Estimated by a model fitted to DFT

HfZrO4 [Pc], B on Hf's site next to Ti on Hf's site, an ordered alloy
functional: ML-estimated HSE06 hybrid DFT
remark: shallow levels aren't counted
(2+/+) defect level above the top of the valence band: 0.61 eV

wurtzite AlN [P63mc], Ca on Al's site next to Sb on Al's site
functional: estimated HSE06 hybrid DFT
binding energy E<sub>b</sub> (Fermi energy at mid-gap, isolated defects minus complex): 1.1 eV

baddeleyite-type hafnia, (Si<sub>O</sub>–Zr<sub>Hf</sub>) defect complex
functional: estimated HSE06 hybrid DFT
binding energy E<sub>b</sub> (neutral pair from neutral constituents, isolated defects minus complex): 0.16 eV

bixbyite yttria, migration of the S<sub>O</sub>–V<sub>O</sub> pair, net charge 0
functional: estimated r2SCAN meta-GGA
migration barrier: 2.76 eV

cuprite copper(I) oxide, diffusion of interstitial Fe, triply positive
functional: ML-r2SCAN meta-GGA
migration barrier: 0.58 eV

rutile germania [P4<sub>2</sub>/mnm, No. 136], (F<sub>O</sub>–Zn<sub>Ge</sub>) defect complex
functional: ML-HSE06 hybrid DFT
binding energy E<sub>b</sub> (neutral pair from neutral constituents, isolated defects minus complex): 4.01 eV

4H-SiC [P63mc], Cl on Si's site next to Si on C's site
functional: ML-estimated HSE06 hybrid DFT
remark: shallow levels aren't counted
(−/2−) defect level above the top of the valence band: 3.13 eV

hexagonal lanthana, (Mg<sub>La</sub>–Nb<sub>La</sub>) defect complex
functional: estimated HSE06 hybrid DFT
remark: shallow levels aren't counted
(2+/+) defect level above the top of the valence band: 0.58 eV

wurtzite gallium(III) nitride [P6<sub>3</sub>mc, No. 186], (C<sub>N</sub>–F<sub>i</sub>) defect complex
functional: ML-predicted HSE06 hybrid DFT
binding energy E<sub>b</sub> ((C<sub>N</sub>-F<sub>i</sub>)<sup>×</sup> from C<sub>N</sub><sup>×</sup> + F<sub>i</sub><sup>×</sup>, isolated defects minus complex): 1.78 eV

alpha-aluminum oxide [R-3c, No. 167], (Li<sub>Al</sub>–Si<sub>Al</sub>) defect complex
functional: ML-predicted HSE06 hybrid DFT
remark: shallow levels aren't counted
(2+/+) defect level above the top of the valence band: 0.41 eV

beta-gallium(III) oxide [C2/m, No. 12], (S<sub>O</sub>–K<sub>i</sub>) defect complex
functional: ML-predicted HSE06 hybrid DFT
binding energy E<sub>b</sub> ((S<sub>O</sub>-K<sub>i</sub>)<sup>•••</sup> from S<sub>O</sub><sup>••</sup> + K<sub>i</sub><sup>•</sup>, isolated defects minus complex): -0.51 eV

m-zirconium dioxide, (Ba<sub>Zr</sub>–N<sub>O</sub>) defect complex
functional: ML-HSE06 hybrid DFT
binding energy E<sub>b</sub> ((Ba<sub>Zr</sub>-N<sub>O</sub>)<sup>••</sup> from Ba<sub>Zr</sub><sup>×</sup> + N<sub>O</sub><sup>••</sup>, isolated defects minus complex): 2.72 eV